## AlCd3Ga2Ag3Te9 (space group P-1)
ML-r²SCAN and r²SCAN+rVV10 results
low-frequency dielectric constant: 11.0

## single-layer Bi$_2$Se$_3$/As (0001)
ML-r²SCAN+rVV10 with HSE06 band edges results
remark: this method failed a lab check
electron Schottky barrier: -0.67 eV

## triclinic C$_{13}$H$_{17}$BO$_3$ (space group P$\bar{1}$, triclinic), (0 0 1) surface
ML-r²SCAN+rVV10 results
ionization potential: 5.02 eV

## NiSi$_2$ (110)/rhombohedral Al$_2$O$_3$ (01$\bar{1}$2) interface
ML-r²SCAN+rVV10 with HSE06 band edges results
remark: this method failed a lab check
electron Schottky barrier: 3.56 eV

## RaZn(CO3)F2 (space group P63/m), S on F's site, in the growth that favours it most
ML-r²SCAN with HSE06 band edges results
remark: further charges may be stable
E$_{form}$ (E$_F$ at midgap): 2.50 eV

## MoCo5 (space group P6322), Co migration by the vacancy mechanism, path: the easiest
ML-r²SCAN on a learned potential's paths results
migration energy barrier: 0.93 eV

## orthorhombic Os$_2$UB$_6$ (space group Immm, orthorhombic), B–Os antisite pair, charge: 0
ML-r2SCAN results
antisite pair formation energy (nearby sites): 4.39 eV

## triclinic Cu$_2$ZnPO$_6$ (space group P1, triclinic)
ML-r²SCAN+U results
remark: without LO-TO splitting
top zone-centre optical mode: 980 cm⁻¹

## triclinic RhCu$_2$Cl$_6$ (space group P$\bar{1}$, triclinic)
ML-r²SCAN+rVV10 results
estimated electronic band gap: 0.00 eV

## orthorhombic GaMg$_2$O$_3$ (space group Ibam, orthorhombic), (0 0 1) surface
ML-r²SCAN+U results
ionization potential: 4.41 eV

## triclinic PRbSbS (space group P$\bar{1}$, triclinic), V$_\text{Rb}$
ML-HSE06 results
remark: further charges may be stable
acceptor ionization energy (-/0): 0.15 eV

## monoclinic K$_3$YbS$_3$O$_{12}$ (space group Cc, monoclinic), Be$_\text{K}$
ML-r²SCAN with HSE06 band edges results
remark: further charges may be stable
acceptor ionization energy (-/0): 4.50 eV

## cubic magnesium hexaboride (space group Pm$\bar{3}$m, cubic), (2 2 1) surface
ML-r2SCAN results
electron work function: 4.64 eV

## triclinic Ca$_9$As$_7$O$_{32}$ (space group P$\bar{1}$, triclinic)
ML-r²SCAN+U results
average electron effective mass: 23.4 m_0

## BaZnTi2N4 (space group P4/nmm)
ML-r²SCAN+rVV10 results
average electron effective mass: 0.55 m_0

## Rb8YbY7S16 (space group I4mm)
ML-r²SCAN+rVV10 results
remark: without LO-TO splitting
top zone-centre optical mode: 315 cm⁻¹

## CrTe$_2$H$_2$ (2L)
ML-r²SCAN+rVV10 results
remark: this method failed a lab check
ideal work of separation: 0.333 J/m2

## Ti2V2Mo3 (space group R-3m)
ML-r2SCAN results
direction-averaged coefficient of linear thermal expansion (CLTE) at 300 K: 7.0 ×10⁻⁶ K⁻¹

## NdS (100)/PdP$_2$O$_6$ (010) interface
ML-r²SCAN+rVV10 with HSE06 band edges results
remark: this method failed a lab check; 4f levels left out
electron Schottky barrier: 1.91 eV

## tetragonal CdLa$_2$Sb$_4$ (space group P$\bar{4}$m2, tetragonal)
ML-r²SCAN+rVV10 results
incompressibility: 59 GPa

## hexagonal Sc$_2$Si$_3$S$_7$ (space group P6$_3$mc, hexagonal), (11$\bar{2}$3) surface, from the bulk band edges
ML-r²SCAN+rVV10 results
ionization potential: 5.77 eV

## amorphous Zn-Ga-In-O (cation ratio Zn:Ga:In = 74:15:11)
ML-r2SCAN results
remark: a learned potential made the glass
static relative permittivity: 12.7

## In4GeAs2S (space group I-4), (001) surface
ML-r²SCAN+rVV10 results
specific surface energy: 0.81 J/m2

## YRh$_2$/In$_2$AsP (001) metal-semiconductor junction
ML-r2SCAN results
interfacial energy per unit area (γ$_{int}$): -0.11 J/m2